A fitted model's guesses for possibly hypothetical materials (not simulated directly):

With ML-r²SCAN+rVV10 with HSE06 band edges, we obtain for the Ca4Sb2O(001)/Ge(100) heterointerface a hole barrier from Ca4Sb2O into Ge of -0.75 eV.

Calculations on V_O^{0} in Ba6Ga3O (P21) (O-rich) with ML-r2SCAN yield a formation enthalpy of 5.75 eV.

Calculations on Fm-3m KBr(100) on Fd-3m Ge(110) with ML-r²SCAN+rVV10 with HSE06 band edges yield a hole barrier from KBr into Ge of -2.82 eV.

Calculations on the (11-22) surface of Na2CaSe2 (P3112) with ML-r2SCAN yield an E_vac − E_VBM of 4.45 eV.